Crystal & Space group & System & Method & Diffusion energy barrier [eV] \\
\hline
Mn$_{2}$O$_{2}$Pr & No. 139 & oxygen vacancy hopping, path: the easiest & ML-r2SCAN on a learned potential's paths & 1.22 \\